Q: What does ML-hybrid DFT (HSE06) give for Y₄La₃S₈ [C2/m, No. 12]?
A: The predicted VBM–CBM gap is 0.00 eV.

Task: estimate the ML-DD-r2SCANH with spin-orbit coupling result for NbTiBaKO₆ [F4̄3m, No. 216].
Answer: predicted VBM–CBM gap 3.59 eV

Q: What does ML-GW (G0W0@r2SCAN) give for Na₂SiO₃ [C2/m, No. 12]?
A: The predicted VBM–CBM gap is 7.82 eV.

Task: estimate the ML-hybrid DFT (HSE06) result for Zn₃CaSe₄O₁₆ [P3₁21, No. 152].
Answer: predicted VBM–CBM gap 4.90 eV

Q: What does ML-hybrid DFT (HSE06) give for RaB₂H₆ [R3m, No. 160]?
A: The predicted VBM–CBM gap is 5.25 eV.

Task: estimate the ML-hybrid DFT (HSE06) result for BPd₉Ru₂Pt [Immm, No. 71].
Answer: predicted VBM–CBM gap 0.00 eV

Task: estimate the ML-hybrid DFT (HSE06) result for BaZrP₂O₈ [P1̄, No. 2].
Answer: predicted VBM–CBM gap 6.10 eV

Task: estimate the ML-hybrid DFT (HSE06) result for Na₂₁SrZr₁₂O₃₇Cl [Pm, No. 6].
Answer: predicted VBM–CBM gap 3.87 eV

Task: estimate the ML model of an optimally tuned hybrid with spin-orbit coupling result for BeZnGe₂N₄ [Pc, No. 7].
Answer: predicted VBM–CBM gap 4.50 eV

Q: What does ML-hybrid DFT (HSE06) give for BeLuKS₃ [Cmcm, No. 63]?
A: The predicted VBM–CBM gap is 3.58 eV.

Q: What does ML-hybrid DFT (HSE06) give for Mg3NiO4 [Cm]?
A: The predicted VBM–CBM gap is 3.74 eV.

Task: estimate the ML-hybrid DFT (HSE06) result for AcTa3O9 [P-1].
Answer: predicted VBM–CBM gap 4.53 eV

Q: What does an ML model of an optimally tuned hybrid with spin-orbit coupling give for Bi2TiO5 [Cmc21]?
A: The predicted VBM–CBM gap is 4.13 eV.

Q: What does ML-hybrid DFT (HSE06) give for La₂BaGeSe₂ [Pmma, No. 51]?
A: The predicted VBM–CBM gap is 0.00 eV.

Q: What does ML-hybrid DFT (HSE06) give for Ir₂TaRb₄Br₁₀F₆ [C2, No. 5]?
A: The predicted VBM–CBM gap is 1.17 eV.

Q: What does ML-hybrid DFT (HSE06) give for SrSbO₂I [Cmcm, No. 63]?
A: The predicted VBM–CBM gap is 3.72 eV.